Learned estimates of DFT results for materials that may not exist (not simulated directly):

Ba3Ga2Ge3 in #63; ML-DFT-r2SCAN; absorptive part ε2 of the complex permittivity for 633 nm light 16.6
La2Ir3AgSn4 in P-4m2; ML-DFT-r2SCAN; absorptive part ε2 of the complex permittivity for 633 nm light 11.9
HfOTi in #31; ML-DFT-r2SCAN; absorptive part ε2 of the complex permittivity for 633 nm light 19.3
La2Pt6SbZn6 in #166; ML-DFT-r2SCAN; absorptive part ε2 of the complex permittivity for 633 nm light 16.3
Zr3As2 in Immm; ML-DFT-r2SCAN; absorptive part ε2 of the complex permittivity for 633 nm light 18.3
Al3Ba2Pt2 in #147; ML-DFT-r2SCAN; absorptive part ε2 of the complex permittivity for 633 nm light 12.3
Ba2In3Rh2 in #12; ML-DFT-r2SCAN; absorptive part ε2 of the complex permittivity for 633 nm light 15.2
C6HfMn2NbSc5 in #166; ML-DFT-r2SCAN; absorptive part ε2 of the complex permittivity for 633 nm light 14.4
Sr5Pd2Sb in I4/mcm; ML-DFT-r2SCAN; absorptive part ε2 of the complex permittivity for 633 nm light 9.3
Au3Ca4Cu7Zn3 in #12; ML-DFT-r2SCAN; absorptive part ε2 of the complex permittivity for 633 nm light 9.9
NaNi6Ag5Pt in P-3; ML-DFT-r2SCAN; absorptive part ε2 of the complex permittivity for 633 nm light 16.4
Hf3Mg2N6Y in #123; ML-DFT-r2SCAN; absorptive part ε2 of the complex permittivity for 633 nm light 0.3
GaLa3Zn8 in #160; ML-DFT-r2SCAN; absorptive part ε2 of the complex permittivity for 633 nm light 29.0
Hf4TiZn in #123; ML-DFT-r2SCAN; absorptive part ε2 of the complex permittivity for 633 nm light 19.6
InPd3Y2 in #139; ML-DFT-r2SCAN; absorptive part ε2 of the complex permittivity for 633 nm light 8.4
AuBaNi2Pd in #166; ML-DFT-r2SCAN; absorptive part ε2 of the complex permittivity for 633 nm light 17.5